Surrogate-model predictions

Task: estimate the surrogate HSE06 result for an interstitial Be atom immediately neighbouring Sr on the Hf sublattice in monoclinic HfO2.
Answer: complex binding energy, Sr_Hf(-2) + Be_i(+2) → Sr_Hf–Be_i(0) 1.34 eV